The following values are all machine-learning estimates of the named functional's results, rather than calculations or measurements. Some random noise has been added.

Result for a layer of Sn(100) on a substrate of TaN(11-20) (ε-TaN structure) with O at 0.92 monolayer coverage sandwiched between them (remark: not checked against measurements), ML-predicted r2SCAN level, work of separation: 1.12 J/m².
If ML-predicted r2SCAN is used for Ni(001) in contact with β-NaFeO2-type LiGaO2(010) across an interface containing an amount of F equivalent to 0.33 ML (remark: not checked against measurements), the resulting work of separation after relaxation is 1.26 J/m².
Entry for the In(101)-on-zircon-type HfSiO4(101) interface carrying 1.2e15 Cl atoms per square centimetre (remark: this method failed a lab check: a work of adhesion's change between two substrates): ML-predicted r2SCAN+rVV10 interfacial work of separation (both surfaces relaxed, impurity retained by the one that binds it more strongly) = about 0.5 J/m2.
ML-predicted r2SCAN predicts the film-substrate work of separation (including relaxation, with the impurity remaining on the surface where it is more stable) for an interface holding P impurities at 1.3e15 cm⁻² between Co(0001) and tetragonal zirconia-type ZrO2(101) (remark: not checked against measurements) to be 0.0 J/m2.
With the ML-predicted r2SCAN+rVV10 functional, the interfacial work of separation (both surfaces relaxed, impurity retained by the one that binds it more strongly) for TaN(10-10) (tungsten carbide structure) coated with In(101), with Zr at an areal density of 7.1 nm^-2 at the boundary (remark: this method has passed no lab check, and failed one on pairs that react) works out to about 2.9 J/m2.
According to ML-predicted r2SCAN, the work of separation for Ag(001) on Ti-ended Mn5Si3-type Ti5Si3(0001) with H at a dose of 8.4e14 cm^-2 where the two meet (remark: not checked against measurements) equals 1.4 J/m².
Next is a film of Co(0001) on ZrO2(-111) (baddeleyite structure) with S impurities at 1.1e15 cm⁻² at the interface (remark: not checked against measurements), where ML-predicted r2SCAN puts the interfacial work of separation (both surfaces relaxed, impurity retained by the one that binds it more strongly) at about 0.05 J/m2.
ML-predicted r2SCAN film-substrate work of separation (including relaxation, with the impurity remaining on the surface where it is more stable) for rock salt-type HfN(001) coated with In(101), with F at 3/4 monolayer coverage at the boundary (remark: not checked against measurements): about 0.4 J/m2.
If you need the interfacial work of separation for an interface holding O at a dose of 1.8e14 cm^-2 between TiN(001) and TaN(110) (rock salt structure) (remark: not checked against measurements), ML-predicted r2SCAN gives 1.28 J/m².
